These calculated values have been blurred a little, so none is exact

We ran approximate DFT-HSE06 on Ni migration by the interstitial mechanism in HfO2 (space group P21/c) (monoclinic, charge 0) and found that its migration energy in the (1 0 0) plane is 1.27 eV.
We ran approximate DFT-HSE06 on La migration by the interstitial mechanism in SiC (space group F-43m) (3C, charge +3) and found that its migration barrier for 3D diffusion is 3.16 eV.
We ran approximate DFT-r2SCAN on Ru migration by the interstitial mechanism in GeO2 (space group P3121) (α-quartz, charge +1, unpaired electrons: 3) and found that its migration energy (Em) parallel to [0 0 1] is 0.03 eV.
We ran approximate DFT-r2SCAN on vacancy-mediated gallium diffusion on the gold sublattice in Au and found that its migration barrier for 3D diffusion is 0.48 eV.
When Gaᵢ migration in rutile SnO₂ (space group P4₂/mnm, tetragonal) (q=+3) is calculated with approximate DFT-r2SCAN, the migration energy (Em) parallel to [0 0 1] is 0.04 eV.
When Tiᵢ migration in wurtzite BeO (space group P6₃mc, hexagonal) (q=+4) is calculated with approximate DFT-r2SCAN (remark: In r2SCAN another form that isn't compact lies up to 0.1 eV below the one that the barrier counts from), the migration energy in the (0 0 1) plane is 1.83 eV.